Estimates, from a fitted model

For each compound: ML-estimated band gap [eV]; ML-estimated shear modulus [GPa]; ML-estimated Vickers hardness H_V [GPa]; ML-estimated volume per atom [Å³]
Cd0.31Hg0.69Te 0.21, 14.6, 0.44, 34
Ag2Hg3Sn2S8 1.7, 14.9, 1.3, 24
Er4Ti(TeO)4 0.17, 27.7, 4.0, 21
Dy0.3Gd0.7NbO4 4.8, 59, 5.8, 12.7
Cs2Cd0.7Te8Hg0.3Sn3 (P2_12_12_1) 1.1, 8.3, 1.1, 40
Al0.9Ga0.1Se 2.4, 18.3, 2.0, 24
CsNdHgTe3 1.7, 11.9, 1.1, 38
CsTbTe2 (R-3m) 2.3, 17.1, 1.3, 39